# Estimates from a network trained on simulations for real and hypothetical materials

When ThSi (P-3m1) is calculated with ML-DFT (PBEsol), the phonon-limited resistivity at 300 K is 49 μΩ cm. When Au10BiLa9Pt2Zn6 (Ibam) is calculated with ML-DFT (PBEsol), the phonon-limited resistivity at 300 K is 103 μΩ cm. We ran ML-DFT (r2SCAN) on Ge11Th8 (Imm2) and found that its phonon-limited resistivity at 300 K is 108 μΩ cm. We ran ML-DFT (r2SCAN) on Sc3SiN2 (P63/mmc) and found that its phonon-limited resistivity at 300 K is 29 μΩ cm. When CaPd2Sn2 (I4/mmm) is calculated with ML-DFT (r2SCAN), the phonon-limited resistivity at 300 K is 22 μΩ cm. When InNSr4 (Cmcm) is calculated with ML-DFT (PBEsol), the phonon-limited resistivity at 300 K is 77 μΩ cm. We ran ML-DFT (r2SCAN) on Rh4SiTi3 (P4/mmm) and found that its phonon-limited resistivity at 300 K is 45 μΩ cm. We ran ML-DFT (r2SCAN) on Sc14VCr14B3C21 (Fmmm) and found that its phonon-limited resistivity at 300 K is 96 μΩ cm.